At the ML-r2SCAN level, the (10-12) surface of Cu2ZrCa in P63/mmc shows a surface energy γ of 1.13 J/m2.